Surrogate-model predictions

Task: estimate the ML-r2SCAN+rVV10 result for orthorhombic Nb₃B₄(001)/orthorhombic P(010) (remark: this method failed a lab check: work of separation).
Answer: work of interfacial separation 2.55 J/m2

Task: estimate the ML-r2SCAN+rVV10 result for Fm-3m NbC(100) on P4/nmm BaHBr(001) (remark: this method failed a lab check: work of separation).
Answer: work of interfacial separation 0.5 J/m2

Task: estimate the ML-r2SCAN+rVV10 result for P21/m ZrSe3(001) on I4/mmm Sr3Ti2O7(001).
Answer: work of interfacial separation 0.41 J/m2

Task: estimate the ML-r2SCAN+rVV10 result for AlB2-type YSi₂(10-10)/cubic KCl(100) (remark: this method failed a lab check: work of separation).
Answer: work of interfacial separation 0.23 J/m2

Q: What does ML-r2SCAN+rVV10 give for Fm-3m Ir(111) on F-43m ZnSe(100) (remark: this method failed a lab check: work of separation)?
A: The work of interfacial separation is 2.07 J/m2.

Task: estimate the ML-r2SCAN+rVV10 result for orthorhombic TlI(010)/orthorhombic GeSe(100).
Answer: work of interfacial separation 0.39 J/m2

Q: What does ML-r2SCAN+rVV10 give for cubic TbHg(100)/orthorhombic ZrGe₂(021)?
A: The work of interfacial separation is 2.57 J/m2.

Task: estimate the ML-r2SCAN+rVV10 result for tetragonal TiAl(110)/fcc Co(111).
Answer: work of interfacial separation 4.07 J/m2

Q: What does ML-r2SCAN+rVV10 give for rhombohedral NaBiO₃(0001)/cubic GaP(110)?
A: The work of interfacial separation is 0.28 J/m2.

Task: estimate the ML-r2SCAN+rVV10 result for monoclinic Pt₃Si(11-1)/orthorhombic SrSn(010).
Answer: work of interfacial separation 2.13 J/m2

Task: estimate the ML-r2SCAN+rVV10 result for hexagonal PtSb(10-10)/tetragonal CuAu(001).
Answer: work of interfacial separation 2.26 J/m2

Q: What does ML-r2SCAN+rVV10 give for CsCl-type SmRh(110)/hexagonal Cr₂AlC(0001)?
A: The work of interfacial separation is 3.76 J/m2.

Q: What does ML-r2SCAN+rVV10 give for rhombohedral Y₂C(0001)/cubic ZrC(100)?
A: The work of interfacial separation is 2.21 J/m2.

Q: What does ML-r2SCAN+rVV10 give for delafossite PtCoO₂(0001)/cubic CsPbCl₃(100) (remark: this method failed a lab check: work of separation)?
A: The work of interfacial separation is 1.81 J/m2.

Q: What does ML-r2SCAN+rVV10 give for cubic Laves phase HfMo₂(110)/WC-type MoP(10-11)?
A: The work of interfacial separation is 4.66 J/m2.

Task: estimate the ML-r2SCAN+rVV10 result for B2 YAg(111)/cubic La(111).
Answer: work of interfacial separation 1.93 J/m2

Q: What does ML-r2SCAN+rVV10 give for Mo(110) on top of rutile-type OsO₂(110) (remark: this method has passed no lab check, and failed one on pairs that react)?
A: The work of separation (WoS) is 3.95 J/m2.

Task: estimate the ML-r2SCAN+rVV10 result for trigonal Sb₂Te(0001)/tetragonal HfO₂(001) (remark: this method failed a lab check: work of separation).
Answer: work of interfacial separation 0.37 J/m2

Q: What does ML-r2SCAN+rVV10 give for tetragonal Ba₂Nb₅O₉(001)/cubic BaSnO₃(110) (remark: this method failed a lab check: work of separation)?
A: The work of interfacial separation is 2.04 J/m2.

Task: estimate the ML-r2SCAN+rVV10 result for orthorhombic CuTe(001)/cubic LaCd(100).
Answer: work of interfacial separation 1.82 J/m2

Task: estimate the ML-r2SCAN+rVV10 result for Sc(0001) on Ta2Si(101) (CuAl2 structure) (remark: this method has passed no lab check, and failed one on pairs that react).
Answer: work of separation (WoS) 3.48 J/m2

Q: What does ML-r2SCAN+rVV10 give for D8m V₅Si₃(110)/tetragonal HgCdTe₂(001) [zincblende (100)] (remark: this method failed a lab check: work of separation)?
A: The work of interfacial separation is 2.16 J/m2.

Task: estimate the ML-r2SCAN+rVV10 result for bct Pa(101)/β′-NbRu(111).
Answer: work of interfacial separation 5.23 J/m2

Q: What does ML-r2SCAN+rVV10 give for cubic Ir(100)/cubic K₂SnCl₆(100) (remark: this method failed a lab check: work of separation)?
A: The work of interfacial separation is 0.53 J/m2.

Q: What does ML-r2SCAN+rVV10 give for tetragonal Y₂BiO₂(001)/monoclinic ZrSe₃(001) (remark: this method failed a lab check: work of separation)?
A: The work of interfacial separation is 2.32 J/m2.

Task: estimate the ML-r2SCAN+rVV10 result for Pnma IrGe(001) on C2/c CaAl4O7(100) (remark: this method failed a lab check: work of separation).
Answer: work of interfacial separation 0.9 J/m2

Task: estimate the ML-r2SCAN+rVV10 result for hexagonal Ti(0001)/rhombohedral Ba₂BiSbO₆(10-11) (remark: this method failed a lab check: work of separation).
Answer: work of interfacial separation 3.13 J/m2

Q: What does ML-r2SCAN+rVV10 give for antiperovskite Sr₃BiN(110)/cubic K₂Pt(110)?
A: The work of interfacial separation is 0.66 J/m2.

Task: estimate the ML-r2SCAN+rVV10 result for WC-type MoP(10-11)/orthorhombic Nb₃B₄(001).
Answer: work of interfacial separation 4.64 J/m2

Q: What does ML-r2SCAN+rVV10 give for cubic LiCl(100)/tetragonal SrO₂(001)?
A: The work of interfacial separation is 0.68 J/m2.

Task: estimate the ML-r2SCAN+rVV10 result for trigonal Co₂AlSi₂(0001)/orthorhombic YGe₃(010).
Answer: work of interfacial separation 2.52 J/m2

Task: estimate the ML-r2SCAN+rVV10 result for fcc Co(110)/trigonal MgBe₂N₂(0001) (remark: this method failed a lab check: work of separation).
Answer: work of interfacial separation 2.01 J/m2